These calculated values have been blurred a little, so none is exact

At the approximate HSE06 level, C on O's site next to Ca on Hf's site in monoclinic HfO2 shows a (-1/-3) level measured from the valence band maximum of 3.77 eV.
According to approximate HSE06, B occupying one Si site as a nearest neighbour of an interstitial C atom in 4H-SiC (P63mc) has an energy of the 0/-1 transition above the valence band top of 2.76 eV.
According to approximate HSE06, Cl on O's site next to Si on Zr's site in monoclinic ZrO2 (P21/c) has a transition level above valence band (+1/-1) of 4.9 eV.
According to approximate HSE06, a complex of sulfur on the oxygen site and a Sn_Ga substitution in β-Ga2O3 has a transition level for +3/+1 relative to the VBM of 1.47 eV.
At the approximate HSE06 level, a complex of a Cl_O substitution and chlorine on the oxygen site in α-Al2O3 (remark: at or just beyond a band edge in HSE06) shows a (0/-1) level measured from the valence band maximum of 8.61 eV.